Properties predicted by machine learning for possibly hypothetical materials (not simulated directly):

Calculations on the KTa0.75Nb0.25O3–PbHf0.25Ti0.75O3 heterointerface, strained to PbZrO3 (001) with an ML model of a dielectric-dependent hybrid + spin-orbit coupling (remark: this method failed a lab check) yield a valence band lineup (KTa0.75Nb0.25O3 measured from PbHf0.25Ti0.75O3) of -0.61 eV.
With ML-r²SCAN on a learned potential's paths, we obtain for carbon vacancy hopping in tantalum hemicarbide (I41/amd) (path: the easiest) a migration energy of 4.08 eV.
Calculations on Na3Sc9Cr5GeSe6 (Cmcm) with ML-r2SCAN yield a predicted energy band gap of 0.00 eV.
With ML-HSE06, we obtain for Ac3C2La3SSe3 (P63mc) a predicted energy band gap of 0.00 eV.
Calculations on a single Rh ↔ P site swap in rhodium monophosphide (Pnma) (charge: 0) with ML-r2SCAN yield a ΔE for site exchange of a nearby atom pair of 3.21 eV.
With ML-r2SCAN, we obtain for La on InAlP2(110) an interfacial energy σ of -3.16 J/m2.
Calculations on BiIrO3 (Pnma) with ML-r2SCAN yield a static dielectric constant κ of 48.1.
Calculations on KRb2Ca3F9 (P-42m) with ML-HSE06 yield a clamped-ion dielectric permittivity ε(∞) of 1.96.
With ML-r2SCAN, we obtain for AsF5Sr (Pbcm) a predicted energy band gap of 5.86 eV.
With ML-r²SCAN with HSE06 band edges, we obtain for ScB2 on In2AsP(110) (remark: this method failed a lab check) a Schottky barrier height for electrons of -0.09 eV.
With ML-HSE06, we obtain for amorphous germanium-silicon-tellurium-selenium (33 at.% Ge, 16 at.% Si, 28 at.% Te and 23 at.% Se) (remark: a learned potential made the glass) a predicted E_gap (excl. tail states) of 1.62 eV.
Calculations on amorphous Ge22Si14Te53S11 with ML-r²SCAN+D3 (remark: a learned potential made the glass) yield a ΔE_form of -0.04 eV per atom.
With ML-r2SCAN, we obtain for a neutral boron-site vacancy in BDyPt3 (P4mm) (B-rich regime) a defect formation energy of 0.69 eV.
With ML-r²SCAN with hybrid band edges, we obtain for a-Sr0.7Zn0.3O/GaAs (remark: a learned potential made the glass; this method failed a lab check) a conduction band lineup (Sr0.7Zn0.3O1 measured from GaAs) of 0.89 eV.
Calculations on the P63/mmc GaS (0001)/P42/mnm MgF2 (101) interface with ML-r²SCAN+rVV10 (remark: this method failed a lab check) yield an interfacial work of separation of 0.23 J/m2.
Calculations on Hf2Se4Ti (C2/m) with ML-HSE06 yield a predicted energy band gap of 0.00 eV.